formula & theory & unrelaxed separation energy per unit area [J/m^2] \\
\hline
Bi (01$\bar{1}$2)/monolayer ZrS$_{3}$ junction & ML-r2SCAN+rVV10 & 0.33 \\
TiTe$_{2}$/monolayer Sb$_{2}$Te$_{3}$ junction & ML-r2SCAN+rVV10 & 0.26 \\
Pb (111)/monolayer arsenene junction & ML-r2SCAN+rVV10 & 0.41 \\
Al (110)/monolayer ZrS$_{3}$ junction & ML-r2SCAN+rVV10 & 1.38 \\
Td-WTe$_{2}$/monolayer PdSe$_{2}$ junction & ML-r2SCAN+rVV10 & 0.28 \\
Td-MoTe$_{2}$/monolayer WSi$_{2}$N$_{4}$ junction & ML-r2SCAN+rVV10 & 0.27 \\
ZrN (100)/monolayer SnS$_{2}$ junction & ML-r2SCAN+rVV10 & 2.96 \\
monolayer WSSe (S side down) on NbN(100) & ML-r2SCAN+rVV10 & 1.13 \\
monolayer ZrS3 on Cu(110) & ML-r2SCAN+rVV10 & 1.98 \\
monolayer α-In2Se3 (octahedral In down) on CoSi2(111) & ML-r2SCAN+rVV10 & 1.21 \\
Ag (111)/monolayer Bi$_{2}$Te$_{3}$ junction & ML-r2SCAN+rVV10 & 0.80 \\
monolayer Sb2Te3 on CoSi2(111) & ML-r2SCAN+rVV10 & 0.66 \\
NiAl (110)/monolayer arsenene junction & ML-r2SCAN+rVV10 & 1.11 \\
In (001)/monolayer SnS junction & ML-r2SCAN+rVV10 & 0.47 \\
TiN (100)/monolayer MoSSe (Se side down) junction & ML-r2SCAN+rVV10 & 0.64 \\
Mo (110)/monolayer ZrS$_{2}$ junction & ML-r2SCAN+rVV10 & 2.50 \\
monolayer ZrSe2 on MoSi2(110) & ML-r2SCAN+rVV10 & 0.90 \\
HfTe$_{2}$/monolayer α-In$_{2}$Se$_{3}$ (octahedral In down) junction & ML-r2SCAN+rVV10 & 0.29 \\
NbN (100)/monolayer PtTe$_{2}$ junction & ML-r2SCAN+rVV10 & 1.33 \\
monolayer ZrS2 on Ta2Se & ML-r2SCAN+rVV10 & 0.43 \\
CoSi$_{2}$ (111)/monolayer ZrS$_{2}$ junction & ML-r2SCAN+rVV10 & 0.63 \\
Zn (10$\bar{1}$0)/monolayer PtTe$_{2}$ junction & ML-r2SCAN+rVV10 & 0.53 \\
PtTe/monolayer h-BN junction & ML-r2SCAN+rVV10 & 0.26 \\
NbN (100)/monolayer TiS$_{3}$ junction & ML-r2SCAN+rVV10 & 2.42 \\